Estimates for ideal, clean interfaces

- Mg(0001) on Bi2O3(010): ML-estimated r2SCAN+rVV10 (remark: this method failed a lab check: a work of adhesion's change between two substrates) reversible work per unit area to separate the interface into two free surfaces 0.68 J/m²